Calculated results with some random noise added

Within approximate HSE06 hybrid DFT, Ge on Si's site next to a vacancy of Si in diamond cubic Si in Fd-3m is found to have a binding energy (positive if they attract) (Fermi level at mid-gap) of 0.24 eV.
Within approximate HSE06 hybrid DFT, the complex formed by As incorporated on the Ge sublattice and F incorporated on the O sublattice (AsGe–FO) in argutite (germanium oxide) is found to have a binding energy (positive if they attract) (As_Ge(-1) + F_O(+1) → As_Ge–F_O(0)) of 1.34 eV.
The complex formed by Mg incorporated on the Ti sublattice and the O vacancy (MgTi–VO) in antiferrodistortive strontium titanium oxide was studied in approximate HSE06 hybrid DFT (remark: sensitive to the host's soft mode; the perfect host can distort, which the reference lacks), where its binding energy (positive if they attract) (Fermi level at mid-gap) equals 0.23 eV.
Al on Ga's site next to In on Ga's site in wurtzite GaN in P63mc was studied in approximate HSE06 hybrid DFT, where its binding energy (positive if they attract) (between neutral defects) equals -0.01 eV.
Interstitial F next to interstitial H in bixbyite In2O3 in Ia-3 was studied in approximate HSE06 hybrid DFT (remark: F_i(+1) can rearrange into a lower defect; F_i can rearrange into a lower defect), where its binding energy (positive if they attract) (Fermi level at the host's own trapped hole's level) equals 0.67 eV.
Hf on Zr's site next to interstitial F in monoclinic ZrO2 in P21/c was studied in approximate HSE06 hybrid DFT (remark: Hf_Zr–F_i can rearrange into a lower defect; F_i can rearrange into a lower defect), where its binding energy (positive if they attract) (Hf_Zr(0) + F_i(-1) → Hf_Zr–F_i(-1)) equals -0.25 eV.
The complex formed by Sn incorporated on the In sublattice and Sn incorporated on the In sublattice (SnIn–SnIn) in zinc-blende indium(III) phosphide in No. 216 was studied in approximate HSE06 hybrid DFT, where its binding energy (positive if they attract) (between neutral defects) equals -0.34 eV.
Within approximate HSE06 hybrid DFT, the complex formed by Ga incorporated on the Si sublattice and Mg incorporated on the Si sublattice (GaSi–MgSi) in 4H-silicon carbide is found to have a binding energy (positive if they attract) (Ga_Si(-1) + Mg_Si(-2) → Ga_Si–Mg_Si(-3)) of -1.32 eV.
Within approximate HSE06 hybrid DFT, the complex formed by Li incorporated on the Al sublattice and H in an interstitial position (Li(Al)–H(i)) in wurtzite aluminum nitride is found to have a binding energy (positive if they attract) (Fermi level at mid-gap) of 2.85 eV.
The complex formed by Si incorporated on the Hf sublattice and Ti incorporated on the Hf sublattice (SiHf–TiHf) in ferroelectric orthorhombic hafnium dioxide was studied in approximate HSE06 hybrid DFT (remark: the host may rearrange around Si_Hf–Ti_Hf(+2); the host may rearrange around Ti_Hf(+2)), where its binding energy (positive if they attract) (Fermi level at the host's own trapped hole's level) equals 0.24 eV.
Al on Y's site next to a vacancy of Y in cubic Y2O3 in Ia-3 was studied in approximate HSE06 hybrid DFT, where its binding energy (positive if they attract) (Fermi level at the conduction band's bottom) equals -0.23 eV.
The complex formed by C incorporated on the Al sublattice and Ca incorporated on the Al sublattice (CAl–CaAl) in corundum (aluminium oxide) was studied in approximate HSE06 hybrid DFT, where its binding energy (positive if they attract) (C_Al(-1) + Ca_Al(-1) → C_Al–Ca_Al(-2)) equals 0.37 eV.
Within approximate HSE06 hybrid DFT, the complex formed by Be incorporated on the Ga sublattice and Li incorporated on the Ga sublattice (BeGa–LiGa) in beta-gallia in No. 12 is found to have a binding energy (positive if they attract) (Fermi level at the conduction band's bottom) of -0.57 eV.
Within approximate HSE06 hybrid DFT, the complex formed by P incorporated on the Si sublattice and P incorporated on the Si sublattice (PSi–PSi) in hafnium orthosilicate in No. 141 (remark: some electrons of P_Si–P_Si(-4) may be the host's own; P_Si–P_Si(-4) may not be converged; some electrons of P_Si(-3) may be the host's own) is found to have a binding energy (positive if they attract) (P_Si(-3) + P_Si(-1) → P_Si–P_Si(-4)) of -0.08 eV.
Within approximate HSE06 hybrid DFT, the complex formed by Al incorporated on the Zr sublattice and Mg incorporated on the Hf sublattice (AlZr–MgHf) in ordered Hf0.5Zr0.5O2 in No. 7 (ordered alloy) (remark: the host may rearrange around Al_Zr–Mg_Hf(0); Al_Zr–Mg_Hf can rearrange into a lower defect; the host may rearrange around Mg_Hf(0)) is found to have a binding energy (positive if they attract) (between neutral defects) of 0.94 eV.
Within approximate HSE06 hybrid DFT, the complex formed by P incorporated on the Si sublattice and the O vacancy (PSi–VO) in zircon-type ZrSiO4 is found to have a binding energy (positive if they attract) (P_Si(-1) + v_O(-2) → P_Si–v_O(-3)) of 1.83 eV.